Estimates, from a fitted model

# ML-estimated unit-cell parameter c [Å]; ML-estimated Young's modulus [GPa]; ML-estimated Debye temperature θ_D [kelvins]; ML-estimated rigidity modulus [gigapascals]; ML-estimated thermal conductivity k [W/(m K)]
hexagonal Pr0.7Gd0.3Br3 (P6_3/m) | 5.80 32 167 12.5 0.66
hexagonal TiZr3Sb5 (P6_3/mcm) | 6.27 140 291 55 6.8
tetragonal TeHgO4P4N4 (I-4) | 8.00 69 306 27.9 2.51
trigonal CsKC2P2 (P-31c) | 10.49 17 161 6.8 1.56
trigonal CrLiSe2 (P-3m1) | 11.58 80 288 33.4 1.81
hexagonal NbMnAs (P-62m) | 4.474 210 354 79 8.2
tetragonal IrTiSr3Se7 (I4mm) | 8.15 58 209 22.3 0.59
CdFe2Pt (I-4m2) | 4.842 120 242 42.9 20.7
hexagonal MnGaDy3S7 (P6_3) | 6.05 90 290 35.5 1.17
tetragonal WSnSr2Se6 (I4/m) | 11.28 43 180 16.5 0.64
ErGe2Pd2 (I4/mmm) | 9.86 100 262 37.2 21.5
tetragonal Ho2Ge2Pb (P4/mbm) | 5.27 90 216 33.7 11.1
rhombohedral MnH4As3Cl6N (R3) | 13.25 19 188 7.3 0.95
In2CsAgSe4 (I-42d) | 11.20 31 155 11.7 0.56
Ca2Hf2SiN7 (P-421m) | 5.97 190 456 74 3.61
Li0.25Te0.75Bi (P4/mmm) | 16.60 44 150 17.0 4.83
Nd0.66Y0.34 (R-3m) | 21.47 47 179 18.3 9.9
GdFIr (P-62m) | 5.85 140 249 53 5.8
hexagonal Ir0.3Sr0.7 (P6_3/mmc) | 10.23 38 162 14.4 7.9
tetragonal K2PdBr2.34Cl1.66 (P4/mmm) | 4.168 19 162 7.7 1.09
tetragonal BaTePdF (P4/nmm) | 8.98 55 197 20.9 3.45
hexagonal WGaSc (P6_3/mmc) | 7.06 190 339 73 14.0
hexagonal W4Pd8Ca3 (P6_3mc) | 7.51 150 255 55 22.1
rhombohedral NbSi6 (R-3m) | 14.62 240 624 101 24.6